Estimates, from a fitted model

compound | ML-estimated melting temperature [K]
Ag<sub>2</sub>S<sub>3</sub> = 730
CaNd<sub>2</sub> = 1100
Cl<sub>6</sub>HfRb<sub>2</sub> = 1100
AuI<sub>5</sub>K<sub>2</sub> = 630
Rb2LaReCl9 = 750
AlC<sub>4</sub>Gd<sub>2</sub>Rh<sub>6</sub> = 1800
MgY<sub>2</sub> = 1200
Br<sub>6</sub>Cs<sub>3</sub>Er = 1100